Machine-learning estimates, not calculations

When a film of TiRe(111) [Pm$\bar{3}$m] on CaMoO$_{4}$(112) [I4$_{1}$/a] is calculated with ML-estimated r²SCAN+rVV10 (remark: this method failed a lab check: work of separation), the work of separation is 1.96 J/m².